LiCuIn$_{2}$S$_{4}$ in No. 82
functional: ML-r2SCAN
hole polaron mass: 1.41 m_e

SrK$_{2}$SiSeS$_{3}$ in No. 2
functional: ML-r2SCAN
hole polaron mass: 5.1 m_e

Ba$_{2}$Pd$_{3}$O$_{8}$ in No. 166
functional: ML-r2SCAN
hole polaron mass: 3.7 m_e

Ba2CrSe4 in Pnma
functional: ML-r²SCAN+rVV10 and r²SCAN
hole polaron mass: 1.49 m_e

AuAlS2 in C2/c
functional: ML-r²SCAN+rVV10 and r²SCAN
hole polaron mass: 0.54 m_e

K13Cd3SnAs3P4 in Cmm2
functional: ML-r²SCAN+rVV10 and r²SCAN
hole polaron mass: 3.64 m_e

SiH in No. 164
functional: ML-r²SCAN+rVV10 and r²SCAN
hole polaron mass: 0.58 m_e

TlTbZnTe3 in Cmcm
functional: ML-r2SCAN
hole polaron mass: 0.53 m_e

zinc diarsenide in No. 98
functional: ML-r²SCAN+rVV10 and r²SCAN
hole polaron mass: 0.281 m_e

yttrium orthotantalate in No. 15
functional: ML-r2SCAN
hole polaron mass: 6.5 m_e

RbMg$_{2}$Al$_{3}$Zn$_{4}$Ag$_{2}$Te$_{12}$ in No. 121
functional: ML-r²SCAN+rVV10 and r²SCAN
hole polaron mass: 0.78 m_e

Ca$_{3}$Nb$_{4}$V$_{6}$Cu$_{2}$O$_{30}$ in No. 12
functional: ML-r2SCAN
hole polaron mass: 10.5 m_e

Li2In2OSe3 in C2
functional: ML-r2SCAN
hole polaron mass: 1.06 m_e

Sn$_{16}$O$_{31}$Se in No. 42
functional: ML-r2SCAN
hole polaron mass: 8.4 m_e

Li$_{11}$ZrSb$_{5}$ in No. 8
functional: ML-r2SCAN
hole polaron mass: 0.49 m_e

CuBe2AlS4 in Pmn21
functional: ML-r²SCAN+rVV10 and r²SCAN
hole polaron mass: 1.45 m_e